Compound & Space group & Theory & R at the reflectance dip [%] \\
\hline
PPd$_{3}$Co$_{6}$ & No. 146 & ML-r2SCAN+rVV10 & 56 \\
TaCo3Ga2 & P4/mmm & ML-DFT-r2SCAN & 43 \\
AuCoP$_{6}$ & No. 123 & ML-DFT-r2SCAN & 43 \\
Pt$_{12}$Cu$_{8}$Be & No. 12 & ML-DFT-r2SCAN & 60 \\
La$_{3}$Gd$_{2}$In$_{3}$Sb$_{3}$O$_{20}$ & No. 63 & ML-DFT-r2SCAN & 10 \\
Zr$_{10}$ZnIn$_{7}$Co$_{8}$Pt$_{14}$ & No. 59 & ML-DFT-r2SCAN & 48 \\
NdMnGe2 & Cmcm & ML-DFT-r2SCAN & 46 \\
La3GeTe2 & C2/c & ML-r2SCAN+rVV10 & 28 \\
Ru$_{2}$Be$_{2}$Ga & No. 127 & ML-DFT-r2SCAN & 41 \\
SrIrAs$_{4}$Si$_{2}$ & No. 123 & ML-DFT-r2SCAN & 39 \\
Ba$_{2}$PdPt$_{4}$Si$_{3}$ & No. 115 & ML-DFT-r2SCAN & 43 \\
La$_{2}$GaSi$_{3}$ & No. 25 & ML-DFT-r2SCAN & 42 \\
Sc$_{2}$PO & No. 166 & ML-DFT-r2SCAN & 25 \\
InPt$_{2}$Ge & No. 194 & ML-DFT-r2SCAN & 46 \\
CuZn$_{2}$Sn$_{2}$ & No. 139 & ML-DFT-r2SCAN & 75 \\
LaMg$_{10}$Ge$_{2}$ & No. 164 & ML-DFT-r2SCAN & 67 \\
Sc$_{2}$Ru$_{5}$Ge & No. 55 & ML-DFT-r2SCAN & 53 \\
CuHfAu2 & P4/mmm & ML-DFT-r2SCAN & 38 \\
YPd$_{5}$Mg$_{2}$ & No. 139 & ML-DFT-r2SCAN & 49 \\
Ti$_{2}$RhPt$_{5}$ & No. 31 & ML-DFT-r2SCAN & 59 \\
DyWS2 & P63/mmc & ML-r2SCAN+rVV10 & 31 \\
Er$_{2}$Si & No. 62 & ML-DFT-r2SCAN & 44 \\
LaPt$_{4}$Sn$_{12}$ & No. 204 & ML-DFT-r2SCAN & 53 \\
Ti4PS5 & C2/m & ML-DFT-r2SCAN & 27 \\
LiNb$_{2}$O$_{5}$ & No. 63 & ML-DFT-r2SCAN & 7 \\
Ti$_{3}$Mn$_{2}$Au & No. 123 & ML-DFT-r2SCAN & 44 \\
ScNCu4 & F-43m & ML-DFT-r2SCAN & 42 \\
Al3Ag4Pd24Pt9 & C2/c & ML-DFT-r2SCAN & 59 \\
Sr$_{2}$Ag$_{4}$Sn$_{3}$Ge & No. 115 & ML-DFT-r2SCAN & 33 \\
ScCoP$_{2}$ & No. 225 & ML-r2SCAN+rVV10 & 43 \\
La3Pt2Cu & P4/mmm & ML-DFT-r2SCAN & 42 \\
SrGa$_{2}$Fe$_{3}$ & No. 123 & ML-DFT-r2SCAN & 45 \\